| formula | space group | theory | E_coh with spin-orbit coupling [eV/atom] |
|---|---|---|---|
| tetragonal Ir4RuY2Ge3 | P-4m2, #115 | ML-r2SCAN meta-GGA | 5.85 |
| cubic Au4GeBi | F-43m, #216 | ML-r2SCAN meta-GGA | 3.12 |
| TiMnIr6 | P-6m2 | ML-r2SCAN meta-GGA | 6.27 |
| trigonal Mn4TaTi | P-3m1, #164 | ML-r2SCAN meta-GGA | 4.32 |
| monoclinic Be2FeNi6 | C2/m, #12 | ML-r2SCAN meta-GGA | 4.59 |
| orthorhombic Mg3ZnGe2S8 | Imm2, #44 | ML-r2SCAN meta-GGA | 3.65 |
| tetragonal Au4Ti3 | I4/mmm, #139 | ML-r2SCAN meta-GGA | 4.53 |
| orthorhombic Sn6AgCa15SbAs | Amm2, #38 | ML-r2SCAN meta-GGA | 3.19 |